# Estimates from a network trained on simulations

With ML-r²SCAN, we obtain for RbK2ZrF7 (Cm) a highest thickness coupling coefficient k_t² of 2.2 %. Calculations on strontium zinc oxysulfide (SrZnOS) (Cmc2$_1$, no. 36) with ML-r²SCAN yield a highest thickness coupling coefficient k_t² of 2.2 %. With ML-r2SCAN+rVV10 and r2SCAN, we obtain for NaCuAl$_2$Te$_4$ (Pc, no. 7) a highest thickness coupling coefficient k_t² of 0.3 %. Calculations on Ca$_2$HgSe$_3$ (Cc, no. 9) with ML-r2SCAN+rVV10 and r2SCAN yield a highest thickness coupling coefficient k_t² of 3.6 %. Calculations on Hf$_2$TiPd$_4$Sb$_4$ (I-42m, no. 121) with ML-r²SCAN yield a highest thickness coupling coefficient k_t² of 0.0 %. Calculations on tungsten sulfoselenide (WSeS) (P-6m2, no. 187) with ML-r2SCAN+rVV10 and r2SCAN yield a highest thickness coupling coefficient k_t² of 0.0 %. Calculations on Zr$_3$Si$_8$As$_6$Pb$_6$O$_{43}$ (Cmc2$_1$, no. 36) with ML-r²SCAN yield a highest thickness coupling coefficient k_t² of 0.8 %. With ML-r²SCAN, we obtain for Mg$_2$O$_3$ (P23, no. 195) a highest thickness coupling coefficient k_t² of 0.2 %. With ML-r²SCAN, we obtain for Pb$_2$PoTiO$_6$ (P4mm, no. 99) a highest thickness coupling coefficient k_t² of 39.4 %. With ML-r2SCAN+U and HSE06, we obtain for NiSrP$_2$O$_7$ (C2, no. 5) a highest thickness coupling coefficient k_t² of 2.0 %. Calculations on RaAgAuZnSe4 (C2) with ML-r2SCAN+rVV10 and r2SCAN yield a highest thickness coupling coefficient k_t² of 1.2 %. With ML-r2SCAN+rVV10 and r2SCAN, we obtain for IrOsSbTeS$_2$ (Pca2$_1$, no. 29) a highest thickness coupling coefficient k_t² of 0.0 %. Calculations on ZnYTi(PO$_4$)$_3$ (R3c, no. 161) with ML-r2SCAN+U and HSE06 yield a highest thickness coupling coefficient k_t² of 0.2 %. Calculations on AcBiAl2O6 (Cmm2) with ML-r²SCAN yield a highest thickness coupling coefficient k_t² of 10.1 %. With ML-r2SCAN+rVV10 and r2SCAN, we obtain for MgInGaSe$_4$ (I-4, no. 82) a highest thickness coupling coefficient k_t² of 1.0 %. Calculations on BaP$_2$N$_4$ (Cc, no. 9) with ML-r²SCAN yield a highest thickness coupling coefficient k_t² of 5.6 %. With ML-PBEsol+U, we obtain for Ba2Mo3O9 (P21) a highest thickness coupling coefficient k_t² of 1.8 %. With ML-r²SCAN, we obtain for Ca$_2$WO$_3$F$_4$ (Cc, no. 9) a highest thickness coupling coefficient k_t² of 3.7 %. With ML-r²SCAN, we obtain for LuBiO$_3$ (R3c, no. 161) a highest thickness coupling coefficient k_t² of 44.9 %. With ML-r²SCAN, we obtain for zinc fluoride (ZnF$_2$) (P3$_1$21, no. 152) a highest thickness coupling coefficient k_t² of 2.0 %. Calculations on gadolinium pyrogermanate (Gd$_2$Ge$_2$O$_7$) (P4$_3$2$_1$2, no. 96) with ML-r²SCAN yield a highest thickness coupling coefficient k_t² of 0.0 %. With ML-r²SCAN, we obtain for BeCdGe$_2$P$_4$ (I-4, no. 82) a highest thickness coupling coefficient k_t² of 0.0 %. With ML-r²SCAN, we obtain for Sr$_3$Cu$_5$Ga$_2$O$_{11}$ (F-43m, no. 216) a highest thickness coupling coefficient k_t² of 0.2 %. With ML-r2SCAN+U and HSE06, we obtain for Zn2MnO4 (P-43n) a highest thickness coupling coefficient k_t² of 0.3 %. Calculations on ScIrTe (F-43m, no. 216) with ML-r²SCAN yield a highest thickness coupling coefficient k_t² of 0.3 %. With ML-r²SCAN, we obtain for Na$_2$ZnGe (F-43m, no. 216) a highest thickness coupling coefficient k_t² of 0.7 %. Calculations on Pb2In2O5 (P1) with ML-r²SCAN yield a highest thickness coupling coefficient k_t² of 7.8 %. With ML-r2SCAN+U and HSE06, we obtain for Mg$_2$AuWO$_6$ (P1, no. 1) a highest thickness coupling coefficient k_t² of 5.0 %. With ML-r²SCAN, we obtain for Ca$_2$MgAs$_2$ (Cmc2$_1$, no. 36) a highest thickness coupling coefficient k_t² of 3.8 %. With ML-r²SCAN, we obtain for CsGeON (Pca21) a highest thickness coupling coefficient k_t² of 0.0 %. With ML-r²SCAN, we obtain for Sr$_3$Pr$_3$(BO$_3$)$_5$ (P6$_3$mc, no. 186) a highest thickness coupling coefficient k_t² of 0.2 %. With ML-r2SCAN+U and HSE06, we obtain for Zn$_2$TiSbO$_6$ (P1, no. 1) a highest thickness coupling coefficient k_t² of 5.6 %.